Surrogate-model predictions for real and hypothetical materials (not simulated directly).

ML-r2SCAN run on triclinic MoGaMn6P6 [P-1, no. 2] finished: ΔHf = -0.48 eV per atom
ML-HSE06 run on triclinic Ir2Ti6Sr7PbO24 [P1, no. 1] finished: ΔHf = -2.79 eV per atom
ML-r²SCANh run on orthorhombic Mo4Zr4CdPb7O24 [Fmm2, no. 42] finished: ΔHf = -2.25 eV per atom
ML-r2SCAN run on tetragonal TcNbGe [P4/nmm, no. 129] finished: ΔHf = -0.37 eV per atom
ML-r²SCAN+U run on orthorhombic Ge3CrO6 [Amm2, no. 38] finished: ΔHf = -1.72 eV per atom
ML-HSE06 run on orthorhombic SnTi2Ra4O10 [Cmce, no. 64] finished: ΔHf = -2.80 eV per atom
ML-r2SCAN run on orthorhombic ZnMgF4 [Pnc2, no. 30] finished: ΔHf = -3.21 eV per atom
ML-HSE06+D3 run on tetragonal Ba2LiKGe4Te [P-42m, no. 111] finished: ΔHf = -0.72 eV per atom